NbSb<sub>2</sub>(001) with a Cu<sub>3</sub>TaS<sub>4</sub>(110) overlayer
functional: ML-r²SCAN+rVV10
remark: this method failed a lab check
work of separation: 1.7 J/m²

GaF<sub>3</sub>(0001) with a Hf(0001) overlayer
functional: ML-r²SCAN+rVV10
remark: this method failed a lab check
work of separation: 3.7 J/m²

C2/m Sc2Si2O7(110) on I41/amd ZrSiO4(110)
functional: ML-r²SCAN+rVV10
remark: this method failed a lab check
work of separation: 1.5 J/m²

YB<sub>12</sub>(100) with a Pd(110) overlayer
functional: ML-r²SCAN+rVV10
remark: this method failed a lab check
work of separation: 4.2 J/m²

Hf<sub>2</sub>Ge(112) with a TiSi<sub>2</sub>(021) [Cmcm] overlayer, fit 2
functional: ML-r²SCAN+rVV10
remark: this method failed a lab check
work of separation: 3.2 J/m²

Fm-3m YSb(100) on P63/mmc Ru(10-11)
functional: ML-r²SCAN+rVV10
remark: this method failed a lab check
work of separation: 2.9 J/m²

Rh(111) with a RhTe(10-10) overlayer
functional: ML-r²SCAN+rVV10
remark: this method failed a lab check
work of separation: 2.5 J/m²

P-43m Cu3NbSe4(110) on Pm-3m CsPbF3(110), fit 2
functional: ML-r²SCAN+rVV10
remark: this method failed a lab check
work of separation: 0.6 J/m²

fcc Co(110) with a CaZn<sub>2</sub>P<sub>2</sub>(10-11) overlayer
functional: ML-r²SCAN+rVV10
remark: this method failed a lab check
work of separation: 2.2 J/m²

LaSe(100) with a BaAgSb(10-12) overlayer
functional: ML-r²SCAN+rVV10
remark: this method failed a lab check
work of separation: 0.9 J/m²

CrI<sub>3</sub>(0001) with a Na(110) overlayer
functional: ML-r²SCAN+rVV10
remark: this method failed a lab check
work of separation: 1.0 J/m²

Nb<sub>3</sub>B<sub>4</sub>(101) with an AgCl(100) overlayer
functional: ML-r²SCAN+rVV10
remark: this method failed a lab check
work of separation: 2.2 J/m²

CrN(100) with a BaAu<sub>2</sub>O<sub>4</sub>(100) overlayer
functional: ML-r²SCAN+rVV10
remark: this method failed a lab check
work of separation: 2.3 J/m²

NaScO<sub>2</sub>(10-14) with a PbTi<sub>3</sub>O<sub>7</sub>(100) overlayer, fit 2
functional: ML-r²SCAN+rVV10
remark: this method failed a lab check
work of separation: 0.9 J/m²

CoSi<sub>2</sub>(111) with an AlB2-type YSi<sub>2</sub>(10-10) overlayer
functional: ML-r²SCAN+rVV10
remark: this method failed a lab check
work of separation: 2.3 J/m²

Ta<sub>3</sub>N<sub>5</sub>(001) with a ScNiBi(110) overlayer
functional: ML-r²SCAN+rVV10
remark: this method failed a lab check
work of separation: 1.9 J/m²